Crystal & Symmetry & System & Functional & Remark & Result \\
\hline
Ca$_{2}$Au$_{4}$AlGe$_{3}$ & #115 & - & ML-DFT (r2SCAN) & - & estimated band gap 0.00 eV \\
Ca$_{3}$Ta gate electrode on a-Al$_{2}$O$_{3}$ & - & - & ML-DFT (r2SCAN) & a learned potential made the glass; this method failed a lab check & effective work function of the metal on the dielectric 3.28 eV \\
TaRe2 & Fmmm & - & ML-DFT (r2SCAN) & - & bulk modulus K 324 GPa \\
Cu$_{2}$GaAlSe$_{4}$ & #121 & point defect F$_{\mathrm{Se}}$ & ML-hybrid DFT (HSE06) & further charges may be stable & E(0/+) - E$_{VBM}$ 0.88 eV \\
Pb(111) deposited on fluorite-structured ThO$_{2}$(110) & - & - & ML-r²SCAN+rVV10 & this method failed a lab check & separation work 0.62 J/m^2 \\
amorphous Ge52Ga29Sn19 oxide & - & - & ML-DFT (r2SCAN) & a learned potential made the glass & static k value 9.5 \\
Ag$_{2}$O(110) grown on CuAlS$_{2}$(101) & - & - & ML-r²SCAN+rVV10 with HSE06 band edges & - & valence band lineup (film measured from the substrate) 0.09 eV \\
amorphous 50.6SiO$_{2}$–28.9GeO$_{2}$–10.2Y$_{2}$O$_{3}$–10.2B$_{2}$O$_{3}$ (mol%) & - & - & ML-r²SCAN+rVV10 & a learned potential made the glass & mass per unit volume 3.18 g/cc \\
In$_{0.4375}$Al$_{0.5625}$As$_{0.75}$P$_{0.25}$/AlAs, pseudomorphic on In$_{0.125}$Al$_{0.875}$As(001) & - & - & ML-HSE06 + SOC & this method failed a lab check & valence band lineup (first layer measured from the second layer) 0.19 eV \\
InAs/In$_{0.3125}$Al$_{0.5}$Ga$_{0.1875}$As, pseudomorphic on InP(001) & - & - & ML-HSE06 + SOC & this method failed a lab check & valence band lineup (first layer measured from the second layer) 0.34 eV \\
Na3InSb2 & P21/c & - & ML-r²SCAN+rVV10 & - & conduction-band effective mass 0.233 mₑ \\
GeO$_{2}$ & #60 & point defect F$_{\mathrm{O}}$, in the growth environment that most promotes this defect & ML-r²SCAN with HSE06 band edges & further charges may be stable & formation energy with the Fermi level at midgap -0.58 eV \\
fcc Pt & - & isolated Ga solute atom & ML-DFT (r2SCAN) & - & enthalpy of solution from the pure element -1.84 eV \\
CoCr3(AuO4)4 & Pm & - & ML-r²SCAN+U & - & conduction-band effective mass 2.76 mₑ \\
(100) SnO$_{2}$ surface & #58 & from the bulk band edges & ML-hybrid DFT (HSE06) & - & ionisation energy 9.42 eV \\
Cu$_{3}$TaTe$_{4}$(110)/monoclinic HfO$_{2}$(10-1) & - & - & ML-r²SCAN+rVV10 & this method failed a lab check & ideal work of separation (W$_{sep}$) 0.78 J/m^2 \\